Estimates for ideal, clean interfaces

ML-predicted r2SCAN+rVV10 gives Ba₃V₂O₈(0001) [R-3m] with a Bi₂Te₂S(0001) [R-3m] overlayer an ideal work of separation of 0.3 J/m2. ML-predicted r2SCAN+rVV10 predicts that Fm-3m Co(110) on I4/mcm W5Si3(100) has an ideal work of separation of 3.7 J/m2. ML-predicted r2SCAN+rVV10 gives I4/mmm Gd2BiO2(001) on Im-3m Li(110) an ideal work of separation of 1.8 J/m2. ML-predicted r2SCAN+rVV10 gives VRh₃(110) [Pm-3m] with a W₂B(001) [I4/mcm] overlayer an ideal work of separation of 5.6 J/m2. ML-predicted r2SCAN+rVV10 gives TiAl(101) on a CrB-structured YSi(010) substrate (remark: this method has passed no lab check, and failed one on pairs that react) an ideal work of separation of 2 J/m2. ML-predicted r2SCAN+rVV10 predicts that YMg(110) [Pm-3m] with a TiSi₂(021) [Cmcm] overlayer has an ideal work of separation of 2.7 J/m2. ML-predicted r2SCAN+rVV10 gives Ag(100) [Fm-3m] with a NiSb₂(101) [Pnnm] overlayer an ideal work of separation of 1.6 J/m2. ML-predicted r2SCAN+rVV10 gives YPt₃(111) [Pm-3m] with a VTc(100) [Pm-3m] overlayer an ideal work of separation of 4.4 J/m2. ML-predicted r2SCAN+rVV10 gives Sr₂TiO₄(110) [I4/mmm] with a HfSiO₄(110) [I4₁/amd] overlayer an ideal work of separation of 1.7 J/m2. ML-predicted r2SCAN+rVV10 gives BaZrO₃(110) [Pm-3m] with an As₂Se₃(010) [P2₁/c] overlayer an ideal work of separation of 0.6 J/m2. ML-predicted r2SCAN+rVV10 predicts that GaP(100) [F-43m] with a Pd₂Ge(10-10) [P-62m] overlayer (remark: this method failed a lab check: work of separation) has an ideal work of separation of 1.9 J/m2. ML-predicted r2SCAN+rVV10 gives Ce(111) on a TiO₂(101) (anatase type) substrate (remark: this method failed a lab check: a work of adhesion's change between two substrates) an ideal work of separation of 2.2 J/m2. ML-predicted r2SCAN+rVV10 predicts that Pr₂O₂S(01-11) [P-3m1] with a MnTe(10-12) [P6₃/mmc] overlayer has an ideal work of separation of 0.6 J/m2. ML-predicted r2SCAN+rVV10 predicts that YNbO₄(010) [C2/c] with a Sr(0001) [P6₃/mmc] overlayer (remark: this method failed a lab check: work of separation) has an ideal work of separation of 0.9 J/m2. ML-predicted r2SCAN+rVV10 predicts that Si₃Ge(210) [P-4m2] [diamond structure (310)] with a CaAl₄O₇(100) [C2/c] overlayer has an ideal work of separation of 1.5 J/m2. ML-predicted r2SCAN+rVV10 predicts that RbCl(100) [Fm-3m] with a Ta₂Te₃(20-1) [C2/m] overlayer (remark: this method failed a lab check: work of separation) has an ideal work of separation of 0.2 J/m2. ML-predicted r2SCAN+rVV10 gives P63/mmc V2GaC(0001) on Aea2 Si2CN4(100) (remark: this method failed a lab check: work of separation) an ideal work of separation of 2.8 J/m2. ML-predicted r2SCAN+rVV10 gives Os(0001) on YTaO4(010) (M′-fergusonite structure) (remark: this method failed a lab check: a work of adhesion's change between two substrates) an ideal work of separation of 0.9 J/m2. ML-predicted r2SCAN+rVV10 predicts that Nb₃Al₂C(100) [P4₁32] with a TiRe(100) [Pm-3m] overlayer has an ideal work of separation of 6 J/m2. ML-predicted r2SCAN+rVV10 predicts that MgSe(100) [Fm-3m] with a Cu₂ZnSnS₄(100) [I-4] overlayer has an ideal work of separation of 0.4 J/m2. ML-predicted r2SCAN+rVV10 gives LaPd₃(110) [Pm-3m] with a Ti(0001) [P6₃/mmc] overlayer an ideal work of separation of 4.1 J/m2. ML-predicted r2SCAN+rVV10 predicts that NdN(100) [Fm-3m] with a Pt₂B(0001) [P6₃/mmc] overlayer (remark: this method failed a lab check: work of separation) has an ideal work of separation of 2.3 J/m2. ML-predicted r2SCAN+rVV10 predicts that P63/mmc Hf(0001) on I4/m CsAgO(110) (remark: this method failed a lab check: work of separation) has an ideal work of separation of 2.5 J/m2. ML-predicted r2SCAN+rVV10 predicts that HfB₂(11-20) [P6/mmm] with a Nb₃Te₄(10-10) [P6₃/m] overlayer has an ideal work of separation of 2.7 J/m2. ML-predicted r2SCAN+rVV10 gives Cr(110) on an orthorhombic perovskite-structured LaInO₃(001) substrate (remark: this method failed a lab check: a work of adhesion's change between two substrates) an ideal work of separation of 2.9 J/m2. ML-predicted r2SCAN+rVV10 gives P42/mnm Ti2N(111) on P42/mmc PtS(101) (remark: this method failed a lab check: work of separation) an ideal work of separation of 3.5 J/m2. ML-predicted r2SCAN+rVV10 predicts that Pm-3m SrTiO3(110) on Pnma CaTiO3(001) has an ideal work of separation of 2.8 J/m2. ML-predicted r2SCAN+rVV10 gives MgTe₂(110) [Pa-3] with a SnO₂(110) [P4₂/mnm] overlayer an ideal work of separation of 1.5 J/m2. ML-predicted r2SCAN+rVV10 gives Fm-3m Al(111) on R-3m RbSmO2(0001) (remark: this method failed a lab check: work of separation) an ideal work of separation of 0.3 J/m2. ML-predicted r2SCAN+rVV10 gives Sb₂Te₂Se(0001) [R-3m] with a SrO(100) [Fm-3m] overlayer an ideal work of separation of 0.4 J/m2. ML-predicted r2SCAN+rVV10 gives I-42m V3S(101) on P63/mmc Be(0001) an ideal work of separation of 3.1 J/m2. ML-predicted r2SCAN+rVV10 gives ScPtSb(110) [F-43m] with a KAuO₂(001) [Pmmm] overlayer an ideal work of separation of 0.3 J/m2.